Surrogate-model predictions

Calculations on tin on the zirconium site neighboring zinc on the zirconium site (Sn(Zr)–Zn(Zr)) in monoclinic zirconia in P2₁/c with ML-HSE yield a binding energy (positive if they attract) (between neutral defects) of 0.31 eV. Calculations on copper on the silicon site neighboring a beryllium interstitial (Cu(Si)–Beᵢ) in 4H-silicon carbide with surrogate HSE (remark: shallow levels aren't counted) yield a transition level above valence band (+1/0) of 0.27 eV. With ML-estimated HSE, we obtain for copper on the titanium site neighboring phosphorus on the titanium site (Cu(Ti)–P(Ti)) in rutile (titanium dioxide) a binding energy (positive if they attract) (Fermi level at mid-gap) of 0.44 eV. With surrogate HSE, we obtain for aluminum on the silicon site neighboring a copper interstitial (Al(Si)–Cuᵢ) in sinoite (disilicon dinitride oxide) a binding energy (positive if they attract) (Al_Si(-1) + Cu_i(-1) → Al_Si–Cu_i(-2)) of -0.34 eV. With ML-HSE, we obtain for C on O's site next to Li on Hf's site in monoclinic HfO2 in P21/c (remark: shallow levels aren't counted) a transition level above valence band (+5/+3) of 1.29 eV. Calculations on boron on the hafnium site neighboring phosphorus on the oxygen site (B(Hf)–P(O)) in ordered Hf₀.₅Zr₀.₅O₂ in Pc (an ordered alloy) with ML-HSE yield a binding energy (positive if they attract) (B_Hf(-1) + P_O(+3) → B_Hf–P_O(+2)) of 3.58 eV. Calculations on barium on the aluminum site neighboring carbon on the oxygen site (Ba(Al)–C(O)) in alpha-alumina in R3̄c with ML-HSE yield a binding energy (positive if they attract) (Fermi level at the conduction band's bottom) of -0.62 eV. Calculations on a vacancy of In next to interstitial Be in zinc-blende InP in F-43m with estimated HSE yield a binding energy (positive if they attract) (between neutral defects) of 4.1 eV. Calculations on vacancy-assisted diffusion of substitutional fluorine on selenium sites in zinc-blende ZnSe (triply positive) with estimated HSE yield a migration barrier of 1.5 eV. With ML-estimated HSE, we obtain for tellurium on the oxygen site neighboring a lithium interstitial (Te(O)–Liᵢ) in bixbyite indium oxide a binding energy (positive if they attract) (between neutral defects) of 0.24 eV. Calculations on Mo on La's site next to Zn on Al's site in rhombohedral LaAlO3 in R-3c with ML-predicted HSE (remark: shallow levels aren't counted) yield a transition level above valence band (0/-1) of 3.61 eV. Calculations on germanium at a substitutional site neighboring ruthenium at a substitutional site (Ge(C)–Ru(C)) in carbon (C) in Fd3̄m with surrogate HSE yield a binding energy (positive if they attract) (Ge_C(0) + Ru_C(0) → Ge_C–Ru_C(0)) of -0.48 eV. With surrogate HSE, we obtain for a gallium vacancy defect neighboring an oxygen interstitial (Vac(Ga)–Oᵢ) in α-gallium nitride a binding energy (positive if they attract) (between neutral defects) of 2.42 eV. With estimated HSE, we obtain for carbon on the oxygen site neighboring gallium on the tin site (C(O)–Ga(Sn)) in rutile tin dioxide a binding energy (positive if they attract) (Fermi level at the conduction band's bottom) of 0.8 eV. With estimated HSE, we obtain for selenium on the tellurium site neighboring a manganese interstitial (Se(Te)–Mnᵢ) in cubic zinc telluride (remark: shallow levels aren't counted) a transition level above valence band (+1/0) of 1.55 eV. Calculations on Al on Sr's site next to F on O's site in tetragonal SrTiO3 in I4/mcm with ML-estimated HSE yield a binding energy (positive if they attract) (Al_Sr(+1) + F_O(+1) → Al_Sr–F_O(+2)) of 0.01 eV. Calculations on selenium on the nitrogen site neighboring a vanadium interstitial in h-boron nitride with ML-estimated HSE yield a binding energy (positive if they attract) (Se_N(0) + vanadium_i(-1) → Se_N–vanadium_i(-1)) of 1.68 eV. With estimated HSE, we obtain for barium on the indium site neighboring an indium vacancy defect (Ba(In)–Vac(In)) in IGZO (InGaZnO₄) in P2/m (an ordered alloy) a binding energy (positive if they attract) (Ba_In(0) + v_In(0) → Ba_In–v_In(0)) of 1.78 eV. With ML-predicted HSE, we obtain for interstitial palladium diffusion in zinc-blende ZnS (doubly positive) a migration barrier of 0.79 eV. Calculations on a hydrogen interstitial neighboring a manganese interstitial (Hᵢ–Mnᵢ) in α-quartz germanium dioxide in P3₁21 with ML-HSE (remark: shallow levels aren't counted) yield a transition level above valence band (+2/+1) of 2.93 eV. With ML-predicted r²SCAN, we obtain for Re migration by the interstitial mechanism in MgO in Fm-3m (rock-salt, charge +1) a migration barrier of 1.38 eV. Calculations on barium on the gallium site neighboring a hydrogen interstitial (Ba(Ga)–Hᵢ) in zinc-blende gallium antimonide with ML-HSE yield a binding energy (positive if they attract) (Fermi level at the valence band's top) of 0.62 eV. Calculations on Re on Al's site next to Zr on Al's site in wurtzite AlN in P63mc with ML-HSE yield a binding energy (positive if they attract) (Re_Al(+1) + Zr_Al(+1) → Re_Al–Zr_Al(+2)) of -0.26 eV. Calculations on hafnium on the indium site neighboring sulfur on the arsenic site (Hf(In)–S(As)) in CuAu-I ordered In₀.₅Ga₀.₅As (an ordered alloy) with estimated HSE (remark: shallow levels aren't counted) yield a transition level above valence band (+2/0) of 0.52 eV.